Estimates for ideal, clean interfaces

Crystal & Method & Remark & Work of separation [J/m²] \\
\hline
Hf2Ge (211) deposited on germanium difluoride (011) & ML-estimated r2SCAN+rVV10 & this method failed a lab check: work of separation & 1.83 \\
VTc (100) deposited on radium (110) & ML-estimated r2SCAN+rVV10 & - & 1.81 \\
Im-3m Ta(111) on Fm-3m YH2(111) & ML-estimated r2SCAN+rVV10 & - & 2.18 \\
V(110) on W2B(101) (CuAl2 structure) & ML-estimated r2SCAN+rVV10 & this method has passed no lab check, and failed one on pairs that react & 5.65 \\
Ti2GaN (0001) deposited on lanthanum indate (110) & ML-estimated r2SCAN+rVV10 & this method failed a lab check: work of separation & 3.93 \\
vanadium monoboride (010) deposited on tantalum hemicarbide (0001) & ML-estimated r2SCAN+rVV10 & - & 6.09 \\
rhodium silicide (111) deposited on AgScO2 (0001) & ML-estimated r2SCAN+rVV10 & this method failed a lab check: work of separation & 2.71 \\
BaPd (010) deposited on BaMoO3 (100) & ML-estimated r2SCAN+rVV10 & - & 1.22 \\
Au(111) on N-ended Ta2N(11−21) (ε-Fe2N structure) & ML-estimated r2SCAN+rVV10 & this method has passed no lab check, and failed one on pairs that react & 1.52 \\
TmIn3 (100) deposited on ErMg (110) & ML-estimated r2SCAN+rVV10 & - & 2.2 \\
P63/mmc Os(10-10) on Fm-3m LaMg3(100) & ML-estimated r2SCAN+rVV10 & - & 3.45 \\
P4/nmm PrSF(001) on P-3m1 CaMg2Sb2(0001) & ML-estimated r2SCAN+rVV10 & - & 0.71 \\
HoTl (111) deposited on neodymium monotelluride (100) & ML-estimated r2SCAN+rVV10 & - & 1.27 \\
actinium dihydride (110) deposited on Ti8C5 (0001) & ML-estimated r2SCAN+rVV10 & - & 1.76 \\
Pnma PtGe(001) on P213 OsSi(110) & ML-estimated r2SCAN+rVV10 & this method failed a lab check: work of separation & 2.91 \\
BaNbO3 (100) deposited on AlInP2 (001) [zincblende (100)] & ML-estimated r2SCAN+rVV10 & this method failed a lab check: work of separation & 1.49 \\
VRh3 (100) deposited on copper gallium oxide (01-12) & ML-estimated r2SCAN+rVV10 & this method failed a lab check: work of separation & 2.24 \\
diiridium phosphide (110) deposited on Pd3Sn (100) & ML-estimated r2SCAN+rVV10 & - & 3.61 \\
titanium trialuminide (001) deposited on Co2FeAl (100) & ML-estimated r2SCAN+rVV10 & - & 5.55 \\
iron disilicide (110) deposited on lanthanum oxyselenide (01-11) & ML-estimated r2SCAN+rVV10 & - & 1.02 \\
Co2FeSi (110) deposited on LaRh (001) & ML-estimated r2SCAN+rVV10 & - & 2.98 \\
silver gallium sulfide (103) deposited on potassium telluride (111) & ML-estimated r2SCAN+rVV10 & - & 0.48 \\
Im-3m Nb(110) on Pm-3m ScPd3(100) & ML-estimated r2SCAN+rVV10 & - & 4.53 \\
gallium antimonide (111)B deposited on magnesium titanate (0001) & ML-estimated r2SCAN+rVV10 & - & 1.01 \\